Estimated by a model fitted to DFT

surrogate r²SCAN+rVV10 run on P6/mmm TaB2(0001) on Pm-3m LaPd3(111) finished: work of separation = 3.97 J/m²
surrogate r²SCAN+rVV10 run on TiN (001) on a HfSi2 (101) substrate (remark: this method has passed no lab check, and failed one on pairs that react) finished: work of separation = 1.5 J/m²
surrogate r²SCAN+rVV10 run on F-43m CdTe (110) with a Cmcm YGe3 (010) overlayer (remark: this method failed a lab check: work of separation) finished: work of separation = 1.28 J/m²
surrogate r²SCAN+rVV10 run on Fm-3m PbTe (100) with an I4/mcm Pt3Ge (101) overlayer (remark: this method failed a lab check: work of separation) finished: work of separation = 1.37 J/m²
surrogate r²SCAN+rVV10 run on P-3m1 CaO2H2 (0001) with a Fm-3m Li2O (111) overlayer finished: work of separation = 0.64 J/m²
surrogate r²SCAN+rVV10 run on NiAl(110) on NaF(110) (rock salt structure) (remark: this method failed a lab check: a work of adhesion's change between two substrates) finished: work of separation = 0.7 J/m²
surrogate r²SCAN+rVV10 run on Fddd TiSi2(010) on P4/mmm Ca3BN3(110) (remark: this method failed a lab check: work of separation) finished: work of separation = 1.75 J/m²
surrogate r²SCAN+rVV10 run on I4/m Nb4N5 (100) with a Cmcm ScGe (111) overlayer finished: work of separation = 2.05 J/m²
surrogate r²SCAN+rVV10 run on Pm-3m FeNi3 (110) with a Pm-3m Ti3InN (110) overlayer finished: work of separation = 4.55 J/m²
surrogate r²SCAN+rVV10 run on P63/mmc Pr (0001) with an I4/mcm Hf2Ge (101) overlayer finished: work of separation = 2.41 J/m²
surrogate r²SCAN+rVV10 run on P63/mcm Zr5Al3C(0001) on P63/mmc Mg(10-10) finished: work of separation = 2.22 J/m²
surrogate r²SCAN+rVV10 run on P63/mmc WS2(0001) on Fm-3m Rb2Se(111) finished: work of separation = 0.25 J/m²
surrogate r²SCAN+rVV10 run on P4/mbm Hf3Si2 (111) with a Cmcm Pd3Te2 (010) overlayer finished: work of separation = 3.12 J/m²
surrogate r²SCAN+rVV10 run on Cmcm SrSn (111) with a Fm-3m Ag (111) overlayer finished: work of separation = 1.38 J/m²
surrogate r²SCAN+rVV10 run on Fm-3m Xe (100) with a Pm-3m SrTiO3 (100) overlayer finished: work of separation = 0.24 J/m²
surrogate r²SCAN+rVV10 run on Pnnm FeSe2 (010) with a Cmcm ZrSi2 (001) overlayer (remark: this method failed a lab check: work of separation) finished: work of separation = 1.63 J/m²
surrogate r²SCAN+rVV10 run on Pnma ZrPtGe (100) with a Fd-3m ZrW2 (110) overlayer finished: work of separation = 4.33 J/m²
surrogate r²SCAN+rVV10 run on I4/mmm Tb2O2Te (103) with a P63/mmc SrIn2P2 (10-10) overlayer finished: work of separation = 0.6 J/m²
surrogate r²SCAN+rVV10 run on P63/mmc SrCuAs (10-12) with a Pm-3m Ti3InN (110) overlayer (remark: this method failed a lab check: work of separation) finished: work of separation = 2.37 J/m²
surrogate r²SCAN+rVV10 run on P4/nmm ZrSiS (001) with a Pnma PtSi (100) overlayer finished: work of separation = 0.84 J/m²
surrogate r²SCAN+rVV10 run on Fm-3m K2O (111) with a Pm-3m MgPd (100) overlayer (remark: this method failed a lab check: work of separation) finished: work of separation = 0.6 J/m²
surrogate r²SCAN+rVV10 run on Fd-3m LaMg2 (100) with a Fm-3m DyH2 (111) overlayer finished: work of separation = 1.26 J/m²
surrogate r²SCAN+rVV10 run on I4/mcm Zr2Si (101) with an Im-3m Na (110) overlayer finished: work of separation = 1.07 J/m²
surrogate r²SCAN+rVV10 run on P63/mmc Na3P (10-10) with a P6/mmm ZrB2 (10-11) overlayer (remark: this method failed a lab check: work of separation) finished: work of separation = 1.25 J/m²